Estimates for ideal, clean interfaces

Pm-3m TbHg(110) on I-42d CaGeN2(100) was studied in surrogate r²SCAN+rVV10 (remark: this method failed a lab check: work of separation), where its interfacial work of separation equals 2.64 J m⁻².
Within surrogate r²SCAN+rVV10, P63/mcm Y5Si3(0001) on R-3m RbPrSe2(0001) (remark: this method failed a lab check: work of separation) is found to have an interfacial work of separation of 0.76 J m⁻².
Within surrogate r²SCAN+rVV10, a P4/mmm TiAl(001)/I4/mmm Pt2Si(101) junction is found to have an interfacial work of separation of 4.25 J m⁻².
Within surrogate r²SCAN+rVV10, Fd-3m LaRu2(111) on P63/mmc LiO(0001) (remark: this method failed a lab check: work of separation) is found to have an interfacial work of separation of 5.54 J m⁻².
Within surrogate r²SCAN+rVV10, an Im-3m Mo(110)/Cmcm NbB(001) junction is found to have an interfacial work of separation of 5.14 J m⁻².
a Fm-3m Th(100)/Pm-3m YMg(110) junction was studied in surrogate r²SCAN+rVV10, where its interfacial work of separation equals 1.91 J m⁻².
Within surrogate r²SCAN+rVV10, P63/mmc Tc(0001) on P-6m2 MoC(11-20) is found to have an interfacial work of separation of 4.91 J m⁻².
Im-3m Mo(110) on P-3m1 SnS2(0001) was studied in surrogate r²SCAN+rVV10 (remark: this method failed a lab check: work of separation), where its interfacial work of separation equals 3 J m⁻².
a P63/mmc Ti3Al(0001)/P63/mmc Re(0001) junction was studied in surrogate r²SCAN+rVV10, where its interfacial work of separation equals 5.24 J m⁻².
a Pm-3m Ni3Ge(100)/P-6m2 WC(10-10) junction was studied in surrogate r²SCAN+rVV10, where its interfacial work of separation equals 5.25 J m⁻².
a Fm-3m InTe(100)/P63mc MoN(10-10) junction was studied in surrogate r²SCAN+rVV10, where its interfacial work of separation equals 1.29 J m⁻².
Within surrogate r²SCAN+rVV10, a Fm-3m Ir(111)/Fd-3m MgCu2(100) junction is found to have an interfacial work of separation of 3.75 J m⁻².
Within surrogate r²SCAN+rVV10, the MgWO4(−111)–Pt(111) interface (remark: this method failed a lab check: a work of adhesion's change between two substrates) is found to have an interfacial work of separation of 0.9 J m⁻².
Within surrogate r²SCAN+rVV10, an Im-3m Nb(100)/I41/amd HfSiO4(100) junction (remark: this method failed a lab check: work of separation) is found to have an interfacial work of separation of 1.5 J m⁻².
a P6/mmm SrPd5(11-21)/P63/mmc Ti3Al(0001) junction was studied in surrogate r²SCAN+rVV10, where its interfacial work of separation equals 4.15 J m⁻².
Within surrogate r²SCAN+rVV10, an Im-3m Ta(111)/C2/m Ni3Sn4(100) junction is found to have an interfacial work of separation of 4.5 J m⁻².
Within surrogate r²SCAN+rVV10, a P63mc CdBr2(0001) [4H polytype]/R-3 MgPSe3(0001) junction is found to have an interfacial work of separation of 0.18 J m⁻².
a F-43m CdTe(110)/P63/mmc TlInS2(0001) junction was studied in surrogate r²SCAN+rVV10, where its interfacial work of separation equals 0.21 J m⁻².
Within surrogate r²SCAN+rVV10, a C2/m TaTe2(20-1)/P4/mbm Hf3Ge2(110) junction is found to have an interfacial work of separation of 1.6 J m⁻².
Within surrogate r²SCAN+rVV10, the Sr-terminated SrZrO3(101)–Au(111) interface (remark: this method failed a lab check: a work of adhesion's change between two substrates) is found to have an interfacial work of separation of 0.85 J m⁻².
a P4/mmm CoPt(100)/Ama2 Sr2GeSe4(100) junction was studied in surrogate r²SCAN+rVV10 (remark: this method failed a lab check: work of separation), where its interfacial work of separation equals 1.6 J m⁻².
the MoN(0001)–Sc(0001) interface was studied in surrogate r²SCAN+rVV10 (remark: this method has passed no lab check, and failed one on pairs that react), where its interfacial work of separation equals 5.32 J m⁻².
P4/mbm Mo3B2(100) on Ibam Ba2ZnSb2(011) was studied in surrogate r²SCAN+rVV10 (remark: this method failed a lab check: work of separation), where its interfacial work of separation equals 1.96 J m⁻².
Pm-3m CsPbCl3(110) on Pm-3m KHgF3(110) was studied in surrogate r²SCAN+rVV10, where its interfacial work of separation equals 0.53 J m⁻².
Within surrogate r²SCAN+rVV10, a P63/mmc Hf(10-10)/Fm-3m Ir(111) junction is found to have an interfacial work of separation of 5.71 J m⁻².
Within surrogate r²SCAN+rVV10, a Fm-3m Pt(111)/I41/amd TiO2(101) junction (remark: this method failed a lab check: work of separation) is found to have an interfacial work of separation of 0.92 J m⁻².
Within surrogate r²SCAN+rVV10, a Pnma TiB(001)/Fm-3m Th(110) junction is found to have an interfacial work of separation of 3.53 J m⁻².
Within surrogate r²SCAN+rVV10, a Pm-3m BaSnO3(100)/Cmcm Sr3Sn2O7(100) junction is found to have an interfacial work of separation of 2.93 J m⁻².
a Cmcm CaAg(010)/P6/mmm AlB2(0001) junction was studied in surrogate r²SCAN+rVV10, where its interfacial work of separation equals 2.18 J m⁻².
Within surrogate r²SCAN+rVV10, P4/mmm MnIr(110) on Ibam Ba2ZnSb2(011) (remark: this method failed a lab check: work of separation) is found to have an interfacial work of separation of 2.1 J m⁻².
an Im-3m V(110)/Pnnm PtO2(110) junction was studied in surrogate r²SCAN+rVV10 (remark: this method failed a lab check: work of separation), where its interfacial work of separation equals 6.03 J m⁻².
Within surrogate r²SCAN+rVV10, a R-3m PtCoO2(0001)/P63/m Nb3Se4(10-10) junction is found to have an interfacial work of separation of 2.95 J m⁻².